Estimated by a model fitted to DFT

Formula	Symmetry	System	Method	Remark	Result
monoclinic HfO2	P21/c	interstitial Co immediately neighbouring the Li_i defect	surrogate HSE06	-	binding energy (positive if they attract) (Fermi level at the conduction band's bottom) 0.25 eV
AlN	P63mc	diffusing Si interstitials carrying total charge +2, wurtzite	estimated r2SCAN	-	kinetic barrier to long-range diffusion 1.37 eV
theta-Al2O3	C2/m	Lu_Al-Sb_Al complex	surrogate HSE06	-	defect-pair binding energy for Lu_Al(0) + Sb_Al(-2) → Lu_Al–Sb_Al(-2) 0.58 eV
fcc Cu	-	N(Cu) diffusing via V(Cu)	ML-estimated r2SCAN	-	activation energy for migration 1.01 eV
β-Ga2O3	-	one O atom in an interstitial position with Re occupying one Ga site as its nearest neighbour	surrogate HSE06	-	binding energy of the +2 complex 0.94 eV
SnO	-	Ta on interstitial sites in the +1 charge state, tetragonal	ML-predicted r2SCAN	-	hopping barrier for long-range diffusion 1 eV
zinc-blende CdTe	F-43m	substitutional B on the Cd site directly beside Cd occupying one Te site	ML-HSE06	-	binding energy evaluated at mid-gap -0.1 eV
beta-Si3N4	P63/m	nearest-neighbor pair of an Y atom occupying a Si site and La on the Si site	ML-predicted HSE06	-	pair binding energy (La_Si(+1) + Y_Si(+1) → La_Si–Y_Si(+2)) 0.73 eV
SiC	-	+3 state of Lu_Si with a neighbouring V_Si, 4H	ML-predicted HSE06	-	migration barrier 5.36 eV
diamond cubic Si	Fd-3m	nearest-neighbour configuration of a vacancy left by a missing Si atom and the Ag-on-Si substitution	ML-predicted HSE06	-	binding energy at E_F = the conduction band's bottom 2.84 eV
HfZrO4	Pc	nearest-neighbor pair of an Y_Hf substitution and a Be_Zr substitution, an ordered alloy	ML-estimated HSE06	shallow levels aren't counted	transition level above valence band (+1/0) 0.84 eV
zinc-blende InP	F-43m	Ba on In's site next to K on In's site	surrogate HSE06	-	Fermi-level-dependent binding energy at the conduction band's bottom -0.44 eV